Approximate values: calculated results with some random noise added.

The pairing energy (positive = bound) for V_Mg²⁻ + V_O⁰ → (V_Mg-V_O)²⁻ obtained with approximate PBE0 for a vacancy–vacancy defect pair (V_Mg–V_O) in magnesia is 0.5 eV.
The approximate HSE value of the pairing energy (positive = bound) for p-type limit, E_F = E_v for Ga on Si's site next to Zr on Si's site in α-quartz SiO2 (P3221) (remark: the host may rearrange around Ga_Si–Zr_Si(+1)) is 0.2 eV.
For a chlorine–fluorine defect pair (Cl_O–Fᵢ) in monoclinic zirconium dioxide (remark: F_i can rearrange into a lower defect), the approximate r²SCAN pairing energy (positive = bound) for Cl_O⁺ + Fᵢ⁻ → (Cl_O-Fᵢ)⁰ is 0.71 eV.
[approximate HSE] The pairing energy (positive = bound) for Al_Si⁻ + P_Si⁺ → (Al_Si-P_Si)⁰ for an aluminum–phosphorus defect pair (Al_Si–P_Si) in disilicon dinitride oxide (Cmc2₁) is 1.04 eV.
Approximate HSE predicts the pairing energy (positive = bound) for N_O⁴⁺ + Sc_Hf⁻ → (N_O-Sc_Hf)³⁺ for a nitrogen–scandium defect pair (N_O–Sc_Hf) in HZO (Pc, ordered alloy) to be 1.42 eV.
Method: approximate r²SCAN; property: pairing energy (positive = bound) for Sc_Mg⁺ + V_Mg⁰ → (Sc_Mg-V_Mg)⁺; structure: Sc on Mg's site next to a vacancy of Mg in MgO (Fm-3m); value: -0.06 eV.
Next is a beryllium–vacancy defect pair (Be_B–V_As) in c-boron arsenide (remark: Be_B–v_As can rearrange into a lower defect; v_As(+1) can rearrange into a lower defect), where approximate r²SCAN puts the pairing energy (positive = bound) for Be_B⁻ + V_As⁺ → (Be_B-V_As)⁰ at 1.4 eV.
System: a vacancy–hydrogen defect pair (V_Ga–Hᵢ) in gallium antimonide; functional: approximate HSE; pairing energy (positive = bound) for E_F = E_v + E_g/2: 1.7 eV.
The approximate HSE data give the pairing energy (positive = bound) for F_O⁺ + V_La⁻ → (F_O-V_La)⁰ for a fluorine–vacancy defect pair (F_O–V_La) in rhombohedral perovskite LAO as 0.69 eV.
Approximate r²SCAN predicts the pairing energy (positive = bound) for La_Zr⁺ + N_O⁵⁺ → (La_Zr-N_O)⁶⁺ for a lanthanum–nitrogen defect pair (La_Zr–N_O) in monoclinic zirconium dioxide (remark: the host may rearrange around La_Zr–N_O(+6); La_Zr–N_O(+6) may not be converged; the host may rearrange around La_Zr(+1)) to be 1.37 eV.
The entry for a fluorine–hydrogen defect pair (F_O–Hᵢ) in beta-gallium(III) oxide records the approximate PBE0 pairing energy (positive = bound) for F_O⁺ + Hᵢ⁺ → (F_O-Hᵢ)²⁺ as about -0.10 eV.
Density functional theory with approximate HSE puts the pairing energy (positive = bound) for Zr_Y⁰ + Zr_Y⁰ → (Zr_Y-Zr_Y)⁰ for a zirconium–zirconium defect pair (Zr_Y–Zr_Y) in cubic yttria at 0.39 eV.
When Cu on Ga's site next to N on As's site in zinc-blende GaAs (F-43m) is treated with approximate HSE, the pairing energy (positive = bound) for Cu_Ga²⁻ + N_As⁰ → (Cu_Ga-N_As)²⁻ is 0.09 eV.
For a calcium–indium defect pair (Ca_Ga–In_Ga) in gallium(III) nitride, the pairing energy (positive = bound) for p-type limit, E_F = E_v expected from approximate HSE is 0.37 eV.
